Every entry in this file is a machine-learned estimate of what the listed functional would return, not a calculated or measured result. Some random noise has been added.

ML-HSE06 hybrid DFT pairing energy for neutral defects (isolated defects minus complex) for interstitial cobalt complexed with substitutional antimony on the silicon site in zinc-blende Si0.5Ge0.5 (atomically ordered alloy): 0.51 eV.
The value we adopt for the ML-HSE06 hybrid DFT total vacancy-dopant binding energy of the Al2Mg2V cluster in Si-I (remark: all defects neutral) is 5.6 eV.
Q: What is the ML-HSE06 hybrid DFT association energy (neutral pair from neutral constituents, energy cost of separating the pair) for the Ni-Pt pair (Ni_Ge–Pt_i) in diamond-cubic Ge? A: 1.6 eV.
At the ML-HSE06 hybrid DFT level, the capture energy (drop in energy on adding one neutral interstitial to the neutral cluster) for the complex formed when one Hf atom in an interstitial position joins the vacancy-centred As2V cluster in diamond-cubic Ge (Fd-3m) is about 2.9 eV.
Estimated binding energy of the added interstitial for a single Pd interstitial trapped by a dopant-vacancy complex of composition N4V in diamond-cubic Ge (Fd-3m) (remark: all defects neutral) (ML-HSE06 hybrid DFT): 1.0 eV.
For the C2BeV complex in silicon-I, we find the ML-HSE06 hybrid DFT total neutral-cluster binding energy to be 2.3 eV.
If ML-HSE06 hybrid DFT is used for sodium incorporated on the germanium sublattice paired with magnesium incorporated on the germanium sublattice in zinc-blende Si0.5Ge0.5 (chemically ordered alloy), the resulting binding energy (positive if they attract) (between neutral defects) is about 1.19 eV.
The ML-HSE06 hybrid DFT E_bind for neutral defects (positive if bound) for the La_Ge–Li_i center in zinc-blende SiGe (ordered alloy) is 2.02 eV.
The pair binding energy for neutral pair from neutral constituents (positive = bound) for the complex formed by boron at the silicon position and scandium at the germanium position (B_{Si}–Sc_{Ge}) in zincblende SiGe (F-43m, cubic, compositionally ordered alloy), according to ML-HSE06 hybrid DFT, is about 0.73 eV.
Modelling the complex formed by a substitutional Y impurity and the Co interstitial (Y_Ge–Co_i) in Ge (germanium) with ML-HSE06 hybrid DFT, one finds that the binding energy E_b (neutral defects, energy cost of separating the pair) is 1.7 eV.
Method: ML-HSE06 hybrid DFT; property: neutral-interstitial binding energy; structure: the defect in diamond cubic silicon (Fd-3m, no. 227) made by adding one Cl atom in an interstitial position to a monovacancy with three In substituted in its first shell; value: 4.2 eV.
We report the ML-HSE06 hybrid DFT E_bind for neutral pair from neutral constituents (energy released on pairing) for Mg on Ge's site next to interstitial C in zinc-blende SiGe (F-43m, an ordered alloy) as about 2.5 eV.
The ML-HSE06 hybrid DFT result for the pair binding energy for neutral defects (positive means attraction) of nickel on a lattice site paired with an interstitial cobalt atom in Si (silicon) is 1.8 eV.
